To the reader: each result here is what a machine-learned model estimates the named functional would give, not a calculation or measurement. Some random noise has been added.

Q: What is the estimated r2SCAN meta-GGA work of separation (relaxed, with the impurity staying on whichever surface gives the lower energy) for a film of Rh(001) on HfO₂(101) (tetragonal zirconia structure) with sulfur at a coverage of 1/2 ML at the interface (remark: not checked against measurements)? A: about 0.01 J/m².
Turning to the Fe(110)/TiN(001) (rock salt structure) interface after the addition of an amount of oxygen equivalent to 0.70 ML (remark: not checked against measurements), the estimated r2SCAN meta-GGA interfacial work of separation amounts to 1.76 J/m².
Using estimated r2SCAN meta-GGA, we find that the relaxed work of adhesion for an interface holding 4.5 atoms/nm² of magnesium between Au(001) and Hf-ended SrHfO₃(101) (orthorhombic perovskite structure) (remark: not checked against measurements) is 1.6 J/m².
The estimated r2SCAN+rVV10 result for the relaxed adhesion energy (work per area to split the interface, minimized over which surface keeps the impurity) of Os(0001)/PbF₂(110) (fluorite structure) with 1/3 ML of carbon between film and substrate (remark: this method failed a lab check: a work of adhesion's change between two substrates) is about 0.4 J/m².
The estimated r2SCAN+rVV10 data give the relaxed work of separation (cost per unit area of detaching the film, with the impurity on the more favourable face) for Mg(0001) on V-ended V₃Si(001) (A15 structure) with 4.6 magnesium atoms per square nanometre between them (remark: this method has passed no lab check, and failed one on pairs that react) as about 1.6 J/m².
System: ZrO₂(111) (baddeleyite structure) coated with Cd(0001), with boron at a dose of 4.7e14 cm^-2 at the boundary (remark: this method failed a lab check: a work of adhesion's change between two substrates); functional: estimated r2SCAN+rVV10; impurity-modified work of separation: 0.38 J/m².
Modelling an interface holding fluorine impurities at 7.6e14 cm⁻² between Bi(0001) and RuB₂(110) (ruthenium diboride structure) (remark: this method has passed no lab check, and failed one on pairs that react) with estimated r2SCAN+rVV10, one finds that the relaxed separation work (lower of the values for leaving the impurity on the film or on the substrate) is 0.4 J/m².
Turning to the Sb(0001)/B-ended ZrB₂(0001) (aluminium diboride structure) interface after the addition of 6.7 manganese atoms per square nanometre (remark: this method has passed no lab check, and failed one on pairs that react), the estimated r2SCAN+rVV10 work of separation after relaxation amounts to 2.32 J/m².
The relaxed separation energy per unit area that estimated r2SCAN meta-GGA assigns to the Cd(0001)-on-YF₃(010) (β-YF3 structure) interface carrying 6.0 zirconium atoms per square nanometre (remark: not checked against measurements) is 1.01 J/m².
Estimated r2SCAN+rVV10 relaxed work of separation for the Pb(111)-on-YF₃(111) (β-YF3 structure) interface carrying hydrogen at 6.7 atoms per nm² (remark: this method failed a lab check: a work of adhesion's change between two substrates): about 0.3 J/m².
Question: For Nb(110) on Ta₂C(0001) (anti-CdI2 structure) with 12.0 atoms/nm² of oxygen where the two meet (remark: this method has passed no lab check, and failed one on pairs that react), what is the work of separation (relaxed, with the impurity staying on whichever surface gives the lower energy) in estimated r2SCAN+rVV10? Answer: 2.2 J/m².
For an overlayer of Au(111) on SiC(110) (zinc blende structure) with zirconium at 1/4 monolayer coverage at the buried interface (remark: this method failed its lab check), the relaxed work of adhesion expected from estimated r2SCAN+rVV10 is 2.32 J/m².
